Estimates, from a fitted model

For each compound: ML-estimated energy gap [eV]; ML-estimated coefficient of thermal conductivity [W/(cm K)]; ML-estimated bulk modulus [GPa]
MnSi2(ON)2 = 4.40 0.083 160
Sr₀.₉₁Y₀.₀₉TiO₃ (No. 99) = 3.29 0.058 160
Au₀.₈Pr₀.₂SClO₃ = 2.99 0.0130 17
EuMg₂Mo₃Ni₄O₁₅ = 1.63 0.0346 140
Cd₂Os₂S₇ = 0.67 0.0355 73
Rb₁.₆₆Al₂.₈₂Ti₅.₁₈O₁₆ = 3.51 0.0286 130
Sn0.9824Te0.9S0.1 = 0.26 0.0154 38
AgI₆Rb₂Y = 3.19 0.00354 15
Ca₀.₇Eu₀.₃AgP = 0.74 0.0154 73
Na₄.₆Li₀.₄SiAs₃ = 1.52 0.0128 28
Rb₂YB₀.₈N₀.₂Si₄O₁₂ = 6.67 0.0188 76
Ga₃Ge₇Se₂₀Tl₃ = 2.06 0.0061 26
Er₂Ge₃NiO₁₂Si = 4.45 0.0252 140
Fe₀.₁₆₈₃Co₀.₀₀₁₇ZrSe₂ = 0.43 0.0206 50
NiCl₀.₆I₁.₄ = 2.11 0.0206 19
S₃SnSr = 1.68 0.0102 59
LaLiSe₂ (No. 166) = 2.63 0.0181 42
AgAl₃P₂S₂ = 2.19 0.0242 75
Co₀.₁Be₀.₉O = 4.72 0.133 180
HgNa₂S₂ = 2.53 0.0134 26
Cl₃La₄NSe₃ = 2.95 0.0124 57
Cl18NaOW6 (P63/m) = 1.90 0.0146 24
Sc₁.₉Y₀.₁Se₃ (No. 12) = 1.39 0.0204 56
Al₀.₉₉₉Sr₀.₀₀₁N = 6.11 2.15 210